Surrogate-model predictions

hexagonal ScB2(10-11)/CsCl-type YbIn(111) junction / ML-estimated r2SCAN+rVV10 / work of separation: 2.5 J/m²
NiAl(110) on MgTiO3(10−14) (ilmenite structure) / ML-estimated r2SCAN+rVV10 (remark: this method failed a lab check: a work of adhesion's change between two substrates) / work of separation: 1.2 J/m²
Nb(110) on Si3N4(0001) (β-silicon nitride type) / ML-estimated r2SCAN+rVV10 (remark: this method failed its lab check) / work of separation: 3.4 J/m²
cubic YP(100)/tetragonal Ba2ZnN2(001) junction / ML-estimated r2SCAN+rVV10 (remark: this method failed a lab check: work of separation) / work of separation: 1.7 J/m²
fluorite-type PtIn2(110)/marcasite-type OsSb2(010) junction / ML-estimated r2SCAN+rVV10 (remark: this method failed a lab check: work of separation) / work of separation: 1.4 J/m²
cubic TiN(100)/rock-salt KF(100) junction / ML-estimated r2SCAN+rVV10 (remark: this method failed a lab check: work of separation) / work of separation: 0.3 J/m²
B2 HoRh(111)/rhombohedral RbLuS2(0001) junction / ML-estimated r2SCAN+rVV10 (remark: this method failed a lab check: work of separation) / work of separation: 0.4 J/m²
cubic ScSb(100)/rhombohedral KLaTe2(10-14) junction / ML-estimated r2SCAN+rVV10 (remark: this method failed a lab check: work of separation) / work of separation: 0.5 J/m²
P4mm BaTiO3(100) on Pnma SrZrO3(010) / ML-estimated r2SCAN+rVV10 / work of separation: 3.1 J/m²
tetragonal SnO2(110)/tetragonal Ga2AsP(100) [zincblende (110)] junction / ML-estimated r2SCAN+rVV10 / work of separation: 1.4 J/m²
bcc W(100)/fcc Al(100) junction / ML-estimated r2SCAN+rVV10 / work of separation: 4.9 J/m²
cubic ScF3(100)/matlockite-type PbBrF(001) junction / ML-estimated r2SCAN+rVV10 / work of separation: 0.4 J/m²
antiperovskite Ti3AlN(100)/cubic GaP(110) junction / ML-estimated r2SCAN+rVV10 (remark: this method failed a lab check: work of separation) / work of separation: 1.8 J/m²
Ni(001) on rock salt-structured HfC(110) / ML-estimated r2SCAN+rVV10 (remark: this method has passed no lab check, and failed one on pairs that react) / work of separation: 4.7 J/m²
tetragonal KN3(001)/tetragonal CdZnTe2(100) [zincblende (110)] junction / ML-estimated r2SCAN+rVV10 / work of separation: 0.3 J/m²
hexagonal Be(0001)/Heusler Co2MnSn(110) junction / ML-estimated r2SCAN+rVV10 / work of separation: 3.4 J/m²